Estimated by a model fitted to DFT

Within estimated r²SCAN+rVV10, Be(0001) on HfGeO4(112) (scheelite structure) (remark: this method failed a lab check: a work of adhesion's change between two substrates) is found to have an interfacial work of separation of 1.8 J/m². Zr<sub>5</sub>Te<sub>4</sub>(110) (I4/m)/TiO(001) (C2/m) was studied in estimated r²SCAN+rVV10, where its interfacial work of separation equals 1.5 J/m². MgPd(110) (Pm-3m)/TbZn(110) (Pm-3m) was studied in estimated r²SCAN+rVV10, where its interfacial work of separation equals 2.3 J/m². Within estimated r²SCAN+rVV10, FeCo(110) (Pm-3m)/W(100) (Im-3m) is found to have an interfacial work of separation of 5.1 J/m². Ta(100) (Im-3m)/Ca<sub>3</sub>VN<sub>3</sub>(001) (Cmcm) was studied in estimated r²SCAN+rVV10 (remark: this method failed a lab check: work of separation), where its interfacial work of separation equals 3 J/m². Within estimated r²SCAN+rVV10, MgAl<sub>2</sub>Se<sub>4</sub>(0001) (R-3m)/MoSe<sub>2</sub>(0001) (P6<sub>3</sub>/mmc) is found to have an interfacial work of separation of 0.3 J/m². Within estimated r²SCAN+rVV10, PdAs<sub>2</sub>(111) (Pa-3)/TiAl(101) (P4/mmm) is found to have an interfacial work of separation of 2.9 J/m². a film of Al(001) on Mo<sub>2</sub>B(101) was studied in estimated r²SCAN+rVV10 (remark: this method has passed no lab check, and failed one on pairs that react), where its interfacial work of separation equals 4.1 J/m². LaNi<sub>2</sub>(111) (Fd-3m)/ZrO<sub>2</sub>(001) (P4<sub>2</sub>/nmc) was studied in estimated r²SCAN+rVV10 (remark: this method failed a lab check: work of separation), where its interfacial work of separation equals 1.6 J/m². Within estimated r²SCAN+rVV10, CuAu(101) on Mo2C(101) (ζ-Fe2N structure) (remark: this method has passed no lab check, and failed one on pairs that react) is found to have an interfacial work of separation of 2.9 J/m². NiS(02-21) (R3m)/BiInO<sub>3</sub>(010) (Pna2<sub>1</sub>) was studied in estimated r²SCAN+rVV10 (remark: this method failed a lab check: work of separation), where its interfacial work of separation equals 0.9 J/m². Pm-3n W(100) on P63/mmc Co(10-11) was studied in estimated r²SCAN+rVV10, where its interfacial work of separation equals 5 J/m².